Machine-learning estimates, not calculations

Within ML-r2SCAN+rVV10, TaB(001) (Cmcm)/SrMg$_{2}$N$_{2}$(0001) (P$\bar{3}$m1) (remark: this method failed a lab check: work of separation) is found to have a work of separation of 2.59 J/m².